Surrogate-model predictions

estimated r2SCAN+rVV10 predicts that F-43m BeSe(111)A covered by Fm-3m CdF$_{2}$(111) has a work of separation of 1.5 J/m². estimated r2SCAN+rVV10 gives Fm-3m La(111) on R-3m B13C2(0001) a work of separation of 3.8 J/m². estimated r2SCAN+rVV10 predicts that R-3m AgInO$_{2}$(01-12) covered by Fd-3m TiW(110) [bcc (110)] (remark: this method failed a lab check: work of separation) has a work of separation of 3.2 J/m². estimated r2SCAN+rVV10 predicts that Pnma ZrPtGe(100) on P63/mcm Ti5Si3(10-11) has a work of separation of 3.4 J/m². estimated r2SCAN+rVV10 predicts that a Mg(0001) coating on MgB-terminated aluminium diboride-type MgB$_{2}$(10−14) (remark: this method has passed no lab check, and failed one on pairs that react) has a work of separation of 1.7 J/m². estimated r2SCAN+rVV10 gives Fm-3m SrCl$_{2}$(111) covered by P4$_{2}$/mnm CoGa$_{3}$(111) (remark: this method failed a lab check: work of separation) a work of separation of 0.4 J/m². estimated r2SCAN+rVV10 gives Cmcm CaAg(010) covered by Im-3m Li(110) a work of separation of 1 J/m². estimated r2SCAN+rVV10 predicts that Im-3m V(100) on P-3m1 MgI2(0001) (remark: this method failed a lab check: work of separation) has a work of separation of 0.4 J/m². estimated r2SCAN+rVV10 predicts that I4$_{1}$/amd YSi$_{2}$(103) covered by I4/mmm TiAl$_{3}$(101) has a work of separation of 2.6 J/m². estimated r2SCAN+rVV10 gives C2/m TaAs$_{2}$(20-1) covered by Pm-3m SrMg(100) a work of separation of 2.1 J/m². estimated r2SCAN+rVV10 gives P-3m1 SrMg$_{2}$N$_{2}$(0001) covered by P6$_{3}$/mmc C(0001) (remark: this method failed a lab check: work of separation) a work of separation of 0.6 J/m². estimated r2SCAN+rVV10 gives I4/mmm KAgO(101) covered by Pm-3m AuZn(110) (remark: this method failed a lab check: work of separation) a work of separation of 0.9 J/m². estimated r2SCAN+rVV10 predicts that Pnma LaScO$_{3}$(100) covered by Fm-3m K$_{2}$Te(110) has a work of separation of 0.8 J/m². estimated r2SCAN+rVV10 predicts that Pm-3n Nb$_{3}$Pt(110) covered by C2/c Pd$_{5}$B$_{2}$(100) has a work of separation of 4.1 J/m². estimated r2SCAN+rVV10 predicts that a Ni(001) coating on orthorhombic perovskite-type YAlO$_{3}$(010) (remark: this method failed a lab check: a work of adhesion's change between two substrates) has a work of separation of 2.3 J/m². estimated r2SCAN+rVV10 predicts that Fm-3m Pb(111) on Pnnm FeP2(010) (remark: this method failed a lab check: work of separation) has a work of separation of 1.2 J/m². estimated r2SCAN+rVV10 predicts that Pnma SrNbO$_{3}$(010) covered by Pm-3m SrHg(110) has a work of separation of 1.1 J/m². estimated r2SCAN+rVV10 gives Cmcm Pd$_{3}$Te$_{2}$(010) covered by Fm-3m Pt(110) a work of separation of 3.2 J/m². estimated r2SCAN+rVV10 predicts that Cmc2$_{1}$ Y$_{3}$GaO$_{6}$(110) covered by Fd-3m LaNi$_{2}$(110) (remark: this method failed a lab check: work of separation) has a work of separation of 1.8 J/m². estimated r2SCAN+rVV10 predicts that P6/mmm LaGa$_{2}$(10-12) covered by C2/m CuAl(11-2) has a work of separation of 2.1 J/m². estimated r2SCAN+rVV10 predicts that P6/mmm YB2(10-11) on P2/c InNbO4(110) (remark: this method failed a lab check: work of separation) has a work of separation of 2.2 J/m². estimated r2SCAN+rVV10 predicts that Fm-3m TiC(100) covered by Pm-3m YAg(110) has a work of separation of 2.4 J/m². estimated r2SCAN+rVV10 gives P63/mmc NiAs(10-10) on P4132 Ta3Al2C(100) a work of separation of 2.9 J/m². estimated r2SCAN+rVV10 gives P63/mmc TaS2(0001) on Pna21 BiInO3(100) (remark: this method failed a lab check: work of separation) a work of separation of 0.5 J/m². estimated r2SCAN+rVV10 predicts that a Nb(110) coating on lithium niobate-type LiNbO$_{3}$(11−20) (remark: this method failed a lab check: a work of adhesion's change between two substrates) has a work of separation of 2.5 J/m². estimated r2SCAN+rVV10 gives Fm-3m HfC(100) covered by I4/mmm Pt$_{2}$Si(100) a work of separation of 2.6 J/m². estimated r2SCAN+rVV10 predicts that Fm-3m SnF$_{3}$(111) covered by R-3m Tl$_{2}$O(0001) has a work of separation of 0.3 J/m². estimated r2SCAN+rVV10 gives Pm-3m ZrRu(110) covered by Pm-3m NdCd(111) a work of separation of 2.8 J/m². estimated r2SCAN+rVV10 predicts that Immm RbO(001) covered by Im-3m V(100) (remark: this method failed a lab check: work of separation) has a work of separation of 0.3 J/m². estimated r2SCAN+rVV10 gives P6$_{3}$/mmc Co(10-10) covered by P6$_{3}$/mmc C(0001) a work of separation of 0.5 J/m². estimated r2SCAN+rVV10 predicts that Fd-3m LiZn(111) on P-3m1 SiTe2(01-11) has a work of separation of 1.3 J/m². estimated r2SCAN+rVV10 predicts that P2$_{1}$/m ZrTe$_{3}$(001) covered by P2$_{1}$3 CoSi(100) has a work of separation of 1.1 J/m².